Estimated by a model fitted to DFT

ML-estimated r2SCAN+rVV10 gives P42/nmc Nb4O5(201) on P63/mmc GaSe(0001) (remark: this method failed a lab check: work of separation) a work of separation of 0.46 J/m². ML-estimated r2SCAN+rVV10 gives Ag2ZnSiS4(010) covered by NiSi2(111) (remark: this method failed a lab check: work of separation) a work of separation of 1.04 J/m². ML-estimated r2SCAN+rVV10 predicts that bcc W(100) covered by PdTe(10-10) has a work of separation of 3.21 J/m². ML-estimated r2SCAN+rVV10 predicts that Im-3m Ta(110) on Pmc21 InGaN2(100) [wurtzite (11-20)] (remark: this method failed a lab check: work of separation) has a work of separation of 3.54 J/m².